Machine-learning estimates for real and hypothetical materials.

When Al_Ti in Ti4Ag2O9 in C2/m is calculated with ML-DD-RSH-CAM (remark: further charges may be stable), the E(0/+) - E_VBM is 0.61 eV.

We ran ML-r2SCAN+rVV10 with HSE06 band edges on O_P in In4AsP3 in P-43m (remark: further charges may be stable) and found that its E(0/+) - E_VBM is 1.02 eV.

We ran ML-hybrid DFT (HSE06) on Ir on Y's site in YF3 in P63/m (remark: further charges may be stable) and found that its E(0/+) - E_VBM is 2.89 eV.

When Te_Al in Al2Sr3As4 in C2/c is calculated with ML-r2SCAN+rVV10 with HSE06 band edges (remark: further charges may be stable), the E(0/+) - E_VBM is 0.74 eV.

When Ga_Cd in CdAg2GeSe2S2 in C2 is calculated with ML-hybrid DFT (HSE06) (remark: further charges may be stable), the E(0/+) - E_VBM is 1.27 eV.

When S_As in PtAs2 in Pa-3 is calculated with ML-r2SCAN with HSE06 band edges (remark: further charges may be stable), the E(0/+) - E_VBM is 0.58 eV.

When Ni_Mg in MoMgO4 in P2/c is calculated with ML-r2SCAN with HSE06 band edges (remark: further charges may be stable), the E(0/+) - E_VBM is 1.27 eV.

We ran ML-hybrid DFT (HSE06) on interstitial O in Sr4Zr2GeCO12 in P1 (remark: further charges may be stable) and found that its E(0/+) - E_VBM is 0.81 eV.

When O_Cl in ClF·HF in P21 is calculated with ML-hybrid DFT (HSE06) (remark: further charges may be stable), the E(0/+) - E_VBM is 1.24 eV.

When Ge_Mg in MgAg2GeTe4 in I-42m is calculated with ML-r2SCAN+rVV10 with HSE06 band edges (remark: further charges may be stable), the E(0/+) - E_VBM is 0.22 eV.

When Al_Zn in ZnS in P63mc is calculated with ML-r2SCAN with HSE06 band edges (remark: further charges may be stable), the E(0/+) - E_VBM is 3.37 eV.

We ran ML-r2SCAN with HSE06 band edges on Cl_O in V2Te2O9 in P21/c (remark: further charges may be stable) and found that its E(0/+) - E_VBM is 2.15 eV.

When H_i in UK2O4 in I4/mmm is calculated with ML-DD-RSH-CAM (remark: further charges may be stable), the E(0/+) - E_VBM is 3.05 eV.

We ran ML-hybrid DFT (HSE06) on Mg_i in Mg2HgS3 in Fdd2 (remark: further charges may be stable) and found that its E(0/+) - E_VBM is 2.52 eV.

We ran ML-r2SCAN with HSE06 band edges on Ti vacancy in Mg5Zr4TiO15 in Cm (remark: further charges may be stable) and found that its E(0/+) - E_VBM is 1.32 eV.

We ran ML-r2SCAN with HSE06 band edges on I_i in TaOI3 in P21/m (remark: further charges may be stable) and found that its E(0/+) - E_VBM is 1.12 eV.

We ran ML-DD-RSH-CAM on V_S in FeY6Si2S14 in Pmmn (remark: further charges may be stable) and found that its E(0/+) - E_VBM is 2.11 eV.

When As_Mg in Bi3Mg8SrAs3 in R-3 is calculated with ML-r2SCAN+rVV10 with HSE06 band edges (remark: further charges may be stable), the E(0/+) - E_VBM is 0.44 eV.

We ran ML-r2SCAN with HSE06 band edges on N_O in Zr2CaTeO8 in Cmmm (remark: further charges may be stable) and found that its E(0/+) - E_VBM is 1.08 eV.

When Te_Cd in Cd3MgTe4 in P-43m is calculated with ML-r2SCAN+rVV10 with HSE06 band edges (remark: further charges may be stable), the E(0/+) - E_VBM is 0.59 eV.

We ran ML-r2SCAN with HSE06 band edges on Te on Zn's site in Zn2TeS in Cm (remark: further charges may be stable) and found that its E(0/+) - E_VBM is 0.66 eV.

When N_O in Nb2Ba4TeO12 in R3m is calculated with ML-DD-RSH-CAM (remark: further charges may be stable), the E(0/+) - E_VBM is 2.06 eV.

When Mo on V's site in Ag2VO2(AsO4) in P-1 is calculated with ML-r2SCAN with HSE06 band edges (remark: further charges may be stable), the E(0/+) - E_VBM is 1.95 eV.

When As_Sn in Cd2GeSnP4 in I-4 is calculated with ML-hybrid DFT (HSE06) (remark: further charges may be stable), the E(0/+) - E_VBM is 1.21 eV.

When Y_B in Y3B5O12 in Ia-3d is calculated with ML-r2SCAN with HSE06 band edges (remark: further charges may be stable), the E(0/+) - E_VBM is 1.00 eV.

We ran ML-hybrid DFT (HSE06) on F_O in AlY3O6 in Cmc21 (remark: further charges may be stable) and found that its E(0/+) - E_VBM is 5.36 eV.

When V_Hf in Hf2Y2O5S2 in I4/mmm is calculated with ML-hybrid DFT (HSE06) (remark: further charges may be stable), the E(0/+) - E_VBM is 0.55 eV.

We ran ML-hybrid DFT (HSE06) on Sb_Ge in krieselite (Al2GeO4F2) (remark: further charges may be stable) and found that its E(0/+) - E_VBM is 4.25 eV.

When H_i in Be2MgS3 in Imm2 is calculated with ML-r2SCAN+rVV10 with HSE06 band edges (remark: further charges may be stable), the E(0/+) - E_VBM is 2.20 eV.

We ran ML-hybrid DFT (HSE06) on C_P in BaGe2P2 in P42mc (remark: further charges may be stable) and found that its E(0/+) - E_VBM is 0.04 eV.

When Cl_Y in CuYF4 in I41/a is calculated with ML-r2SCAN+rVV10 with HSE06 band edges (remark: further charges may be stable), the E(0/+) - E_VBM is 0.68 eV.

When Ge_i in TiGeO4 in F-43m is calculated with ML-r2SCAN with HSE06 band edges (remark: further charges may be stable), the E(0/+) - E_VBM is 4.09 eV.